Approximate values: calculated results with some random noise added.

Note on the F-N pair (FO–NO) in monoclinic ordered Hf<sub>0.5</sub>Zr<sub>0.5</sub>O<sub>2</sub> (Pc, ordered alloy structure): binding energy (> 0 is attractive) for F<sub>O</sub>[1+] + N<sub>O</sub>[1−] → (F<sub>O</sub>–N<sub>O</sub>)[0] with approximate r2SCAN meta-GGA is about 0.2 eV.
In this work, the binding energy (> 0 is attractive) for E<sub>F</sub> at the CBM for the F-F pair (FO–FO) in hafnon (HfSiO<sub>4</sub>) (remark: some electrons of F_O–F_O(-4) may be the host's own; the host may rearrange around F_O(-1)) at the approximate HSE06 hybrid DFT level is about 0.24 eV.
At the approximate PBE0 level, the binding energy (> 0 is attractive) for F<sub>O</sub>[1+] + F<sub>i</sub>[1−] → (F<sub>O</sub>–F<sub>i</sub>)[0] for the F-F pair (F<sub>O</sub>–F<sub>i</sub>) in monoclinic InGaZnO<sub>4</sub> (P2/m, ordered alloy structure) (remark: F_i can rearrange into a lower defect) is about 1.1 eV.
Going by approximate HSE06 hybrid DFT, the binding energy (> 0 is attractive) for La<sub>Hf</sub>[0] + Sr<sub>Hf</sub>[0] → (La<sub>Hf</sub>–Sr<sub>Hf</sub>)[0] for the La-Sr pair (LaHf–SrHf) in monoclinic ordered Hf<sub>0.5</sub>Zr<sub>0.5</sub>O<sub>2</sub> (Pc, ordered alloy structure) should be about 0.1 eV.
In the approximate PBE0 description of S on O's site next to Sn on Hf's site in monoclinic HfO2 (P21/c) (remark: a level of S_O–Sn_Hf may be missing), the binding energy (> 0 is attractive) for S<sub>O</sub>[0] + Sn<sub>Hf</sub>[2−] → (S<sub>O</sub>–Sn<sub>Hf</sub>)[2−] is 0.4 eV.
With the approximate HSE06 hybrid DFT functional, the binding energy (> 0 is attractive) for E<sub>F</sub> at the CBM for the Zn-vacancy pair (ZnIn–VIn) in zincblende InP (F-43m) (remark: Zn_In–v_In can rearrange into a lower defect; v_In can rearrange into a lower defect) works out to -0.54 eV.
For the binding energy (> 0 is attractive) for Cu<sub>Zn</sub>[0] + S<sub>O</sub>[0] → (Cu<sub>Zn</sub>–S<sub>O</sub>)[0] for the Cu-S pair (CuZn–SO) in wurtzite ZnO (remark: Cu_Zn–S_O can rearrange into a lower defect), the approximate HSE06 hybrid DFT value is 0.49 eV.
The value we adopt for the approximate HSE06 hybrid DFT binding energy (> 0 is attractive) for La<sub>Zr</sub>[1−] + V<sub>O</sub>[2−] → (La<sub>Zr</sub>–V<sub>O</sub>)[3−] of the La-vacancy pair (LaZr–VO) in monoclinic ordered Hf<sub>0.5</sub>Zr<sub>0.5</sub>O<sub>2</sub> (Pc, ordered alloy structure) is about -0.08 eV.
The binding energy (> 0 is attractive) for C<sub>O</sub>[4+] + N<sub>O</sub>[1+] → (C<sub>O</sub>–N<sub>O</sub>)[5+] obtained with approximate PBE0 for the C-N pair (CO–NO) in bixbyite In<sub>2</sub>O<sub>3</sub> (Ia-3) (remark: C_O–N_O(+5) may not be converged; the host may rearrange around C_O(+4)) is 3.22 eV.
